Here we consider AgF2O6S1.96Te0.04 [P2_1/c], which has an ML-estimated fundamental gap of 1.6 electron-volts.
Here we consider Mg6S5Cl2, which has an ML-estimated fundamental gap of 4.2 electron-volts.
Here we consider GdPtSb, which has an ML-estimated fundamental gap of 0.27 electron-volts.
Here we consider Cs3In2Br9, which has an ML-estimated fundamental gap of 3.4 electron-volts.
Here we consider CuBr0.16I1.84, which has an ML-estimated fundamental gap of 1.2 electron-volts.
Here we consider CsTaGeO5, which has an ML-estimated fundamental gap of 3.6 electron-volts.
Here we consider Zn0.68Cu0.32O, which has an ML-estimated fundamental gap of 1.6 electron-volts.
Here we consider NaCdCO3F [P-6m2], which has an ML-estimated fundamental gap of 5.3 electron-volts.
Here we consider Ca5Mn2AlAsO13, which has an ML-estimated fundamental gap of 3.1 electron-volts.
Here we consider Zn3BiPO7, which has an ML-estimated fundamental gap of 3.2 electron-volts.
Here we consider Cs3OF, which has an ML-estimated fundamental gap of 2.4 electron-volts.
Here we consider Cu0.18Ag0.82In5S8, which has an ML-estimated fundamental gap of 1.2 electron-volts.
Here we consider Pb0.89Sn0.11Se [Fm-3m], which has an ML-estimated fundamental gap of 0.02 electron-volts.
Here we consider Cd4GaN3O, which has an ML-estimated fundamental gap of 1.1 electron-volts.
Here we consider Cl2O3RbRhZn2, which has an ML-estimated fundamental gap of 3.4 electron-volts.
Here we consider Mg0.2Mn0.8SiN2, which has an ML-estimated fundamental gap of 3.7 electron-volts.